At the ML-r²SCAN+rVV10 level, Na₄Ag₂AsP [No. 38] (at 300 K) shows an isotopically pure lattice thermal conductivity of 1.42 W/(m K).
At the ML-r²SCAN+rVV10 level, Ca2TeS [I-42d] (at 300 K) shows an isotopically pure lattice thermal conductivity of 2.25 W/(m K).
At the ML-r2SCAN level, Nb3ZnGa3TeO13 [P1] (at 300 K) shows an isotopically pure lattice thermal conductivity of 3.7 W/(m K).
According to ML-r2SCAN, Al4Ge3O12 [C2/c] (temperature: 300) has a lattice contribution to the thermal conductivity at 300 K (directional average, single isotope per element, r2SCAN + BTE) of 19.4 W/(m K).
At the ML-r²SCAN+U level, Fe₄CuW₂O₁₁ [No. 2] (at 300 K) shows an isotopically pure lattice thermal conductivity of 2.55 W/(m K).
According to ML-r2SCAN, SrBaGe [No. 62] (at 300 K) has an isotopically pure lattice thermal conductivity of 1.00 W/(m K).
At the ML-r2SCAN level, Na₃InH₆ [No. 14] (at 300 K) shows an isotopically pure lattice thermal conductivity of 1.47 W/(m K).
At the ML-r2SCAN level, MgCdGe2P4 [C2] shows a lattice contribution to the thermal conductivity at 300 K (directional average, single isotope per element, r2SCAN + BTE) of 12.9 W/(m K).